formula, theory, remark, electron barrier [eV]
AuIn2(111)/1L PbI2 junction, ML-r²SCAN+rVV10 with HSE06 band edges, this method failed a lab check, -0.10
NiSi2(110)/1L PdSe2 junction, ML-r²SCAN+rVV10 with HSE06 band edges, this method failed a lab check, 0.96
monolayer MoSi2N4 on RuO2(110), ML-r²SCAN+rVV10 with HSE06 band edges, this method failed a lab check, 1.49
Ir(110)/1L α-In2Se3 (tetrahedral In down) junction, ML-r²SCAN+rVV10 with HSE06 band edges, this method failed a lab check, 0.11
Mo(110)/1L MoSSe (S side down) junction, ML-r²SCAN+rVV10 with HSE06 band edges, this method failed a lab check, 0.65
Mo(100)/1L TiS3 junction, ML-r²SCAN+rVV10 with HSE06 band edges, this method failed a lab check, -0.03
Co(10-10)/1L PtSe2 junction, ML-r²SCAN+rVV10 with HSE06 band edges, this method failed a lab check, 1.10
TaSe2/1L PtTe2 junction, ML-r²SCAN+rVV10 with HSE06 band edges, this method failed a lab check, 0.98
As(0001)/1L MoSSe (S side down) junction, ML-r²SCAN+rVV10 with HSE06 band edges, this method failed a lab check, 0.17
TaN(110)/1L MoSSe (S side down) junction, ML-r²SCAN+rVV10 with HSE06 band edges, this method failed a lab check, 0.52
RhTe2/1L SnS junction, ML-r²SCAN+rVV10 with HSE06 band edges, this method failed a lab check, 1.53
CoSi2(111)/1L SnS junction, ML-r²SCAN+rVV10 with HSE06 band edges, this method failed a lab check, 1.32
monolayer WSi2N4 on HfN(100), ML-r²SCAN+rVV10 with HSE06 band edges, this method failed a lab check, -0.02
Ru(0001)/1L WSSe (S side down) junction, ML-r²SCAN+rVV10 with HSE06 band edges, this method failed a lab check, 0.66
monolayer PtTe2 on Mo(111), ML-r²SCAN+rVV10 with HSE06 band edges, this method failed a lab check, 1.14
Hf(0001)/1L WSSe (Se side down) junction, ML-r²SCAN+rVV10 with HSE06 band edges, this method failed a lab check, 0.75
monolayer antimonene on Pb(110), ML-r²SCAN+rVV10 with HSE06 band edges, this method failed a lab check, 0.64
CuZn(110)/1L PtSe2 junction, ML-r²SCAN+rVV10 with HSE06 band edges, this method failed a lab check, 0.89
Ta2Se/1L PdSe2 junction, ML-r²SCAN+rVV10 with HSE06 band edges, this method failed a lab check, 0.60
monolayer MoS2 on PtTe2, ML-r²SCAN+rVV10 with HSE06 band edges, this method failed a lab check, 0.35
PtTe2/1L WSi2N4 junction, ML-r²SCAN+rVV10 with HSE06 band edges, this method failed a lab check, 1.36
PtTe/1L GaS junction, ML-r²SCAN+rVV10 with HSE06 band edges, this method failed a lab check, 1.18
monolayer SnSe on Ir(110), ML-r²SCAN+rVV10 with HSE06 band edges, this method failed a lab check, 0.58
Sc(0001)/1L MoSe2 junction, ML-r²SCAN+rVV10 with HSE06 band edges, this method failed a lab check, 0.71
TiC(100)/1L h-BN junction, ML-r²SCAN+rVV10 with HSE06 band edges, this method failed a lab check, 3.08
CoSi2(111)/1L Bi2Se3 junction, ML-r²SCAN+rVV10 with HSE06 band edges, this method failed a lab check, -0.55
monolayer MoSSe (S side down) on HfN(100), ML-r²SCAN+rVV10 with HSE06 band edges, this method failed a lab check, 0.36
NbS2/1L ZrS2 junction, ML-r²SCAN+rVV10 with HSE06 band edges, this method failed a lab check, 1.13
Ag(100)/1L PbI2 junction, ML-r²SCAN+rVV10 with HSE06 band edges, this method failed a lab check, -0.25
CoSi2(110)/1L BiOBr junction, ML-r²SCAN+rVV10 with HSE06 band edges, this method failed a lab check, -0.16
VS2/1L MoSSe (Se side down) junction, ML-r²SCAN+rVV10 with HSE06 band edges, this method failed a lab check, 1.66
Fe(110)/1L SnS junction, ML-r²SCAN+rVV10 with HSE06 band edges, this method failed a lab check, 0.95